Rough figures, taken from calculations and perturbed at random

With approximate HSE06, we obtain for S at the C position paired with S at the C position in 4H-SiC a (3+/2+) level relative to the valence band maximum of 2.31 eV.
With approximate HSE06, we obtain for La at the Al position paired with Hf at the Al position in α-Al2O3 a (0/1-) level relative to the valence band maximum of 7.09 eV.